LaPd₃ deposited on ZnO(101̄0) | ML-r2SCAN with HSE06 band edges (remark: this method failed a lab check) | Schottky barrier height for electrons: -0.3 eV